NbCr2 on β-Ga2O3(001) / ML-r2SCAN with HSE06 band edges (remark: this method failed a lab check) / electron barrier: 0.15 eV
Ti2AlC on diamond(111) / ML-r2SCAN with HSE06 band edges (remark: this method failed a lab check) / electron barrier: 4.41 eV
VIr on AlSb(001) / ML-r2SCAN with HSE06 band edges (remark: this method failed a lab check) / electron barrier: 1.05 eV
TaC on N-terminated diamond(001) / ML-r2SCAN with HSE06 band edges (remark: this method failed a lab check) / electron barrier: 3.22 eV
Ni3Sn4 on c-BN(001) / ML-r2SCAN with HSE06 band edges (remark: this method failed a lab check) / electron barrier: 3.33 eV
Mo3P on ZnO(000-1) / ML-r2SCAN with HSE06 band edges (remark: this method failed a lab check) / electron barrier: 0.02 eV
LaZn5 on SiGe(110) / ML-r2SCAN with HSE06 band edges (remark: this method failed a lab check) / electron barrier: 0.64 eV
TiSe on InGaP2(001) / ML-r2SCAN with HSE06 band edges (remark: this method failed a lab check) / electron barrier: 0.92 eV
ScPd2Ga on Si(001) / ML-r2SCAN with HSE06 band edges (remark: this method failed a lab check) / electron barrier: 0.34 eV
LaC2 on Ge(110) / ML-r2SCAN with HSE06 band edges (remark: this method failed a lab check) / electron barrier: 0.52 eV
YSe on InP(110) / ML-r2SCAN with HSE06 band edges (remark: this method failed a lab check) / electron barrier: 0.30 eV
PdPb2 on InP(001) / ML-r2SCAN with HSE06 band edges (remark: this method failed a lab check) / electron barrier: 0.46 eV
PtGa2 on Si(111) / ML-r2SCAN with HSE06 band edges (remark: this method failed a lab check) / electron barrier: 0.75 eV
AuSb2 on Si(001) / ML-r2SCAN with HSE06 band edges (remark: this method failed a lab check) / electron barrier: 0.58 eV
VSi2 on ZnO(000-1) / ML-r2SCAN with HSE06 band edges (remark: this method failed a lab check) / electron barrier: -0.07 eV
Mo3Si on 6H-SiC(0001) / ML-r2SCAN with HSE06 band edges (remark: this method failed a lab check) / electron barrier: 0.94 eV
NbIr3 on InAlAs2(110) / ML-r2SCAN with HSE06 band edges (remark: this method failed a lab check) / electron barrier: 0.49 eV
ErSi on AlGaN2(000-1) / ML-r2SCAN with HSE06 band edges (remark: this method failed a lab check; 4f levels left out) / electron barrier: 1.81 eV
ErSi on F-terminated diamond(001) / ML-r2SCAN with HSE06 band edges (remark: this method failed a lab check; 4f levels left out) / electron barrier: 0.43 eV
HfGa3 on Si(001) / ML-r2SCAN with HSE06 band edges (remark: this method failed a lab check) / electron barrier: 0.32 eV
Pd2Ge on ZnTe(110) / ML-r2SCAN with HSE06 band edges (remark: this method failed a lab check) / electron barrier: 1.18 eV
Au2Bi on Si(111) / ML-r2SCAN with HSE06 band edges (remark: this method failed a lab check) / electron barrier: 0.72 eV
Mg on c-BN(001) / ML-r2SCAN with HSE06 band edges (remark: this method failed a lab check) / electron barrier: 3.11 eV
ScAs on 4H-SiC(000-1) / ML-r2SCAN with HSE06 band edges (remark: this method failed a lab check) / electron barrier: 2.25 eV
LaSi on InGaAs2(001) / ML-r2SCAN with HSE06 band edges (remark: this method failed a lab check) / electron barrier: -0.38 eV
ScRu on AlP(001) / ML-r2SCAN with HSE06 band edges (remark: this method failed a lab check) / electron barrier: 0.41 eV
TaSi2 on α-Ga2O3(0001) / ML-r2SCAN with HSE06 band edges (remark: this method failed a lab check) / electron barrier: 0.58 eV
PtGe on AlGaSb2(001) / ML-r2SCAN with HSE06 band edges (remark: this method failed a lab check) / electron barrier: 0.49 eV
MgEr on diamond(110) / ML-r2SCAN with HSE06 band edges (remark: this method failed a lab check; 4f levels left out) / electron barrier: 4.36 eV
YIr2 on c-BN(110) / ML-r2SCAN with HSE06 band edges (remark: this method failed a lab check) / electron barrier: 2.45 eV
ZrCu5 on Si(001), with Au segregation / ML-r2SCAN with HSE06 band edges (remark: this method failed a lab check) / electron barrier: 0.35 eV
YNi3 on AlGaN2(10-10) / ML-r2SCAN with HSE06 band edges (remark: this method failed a lab check) / electron barrier: 2.11 eV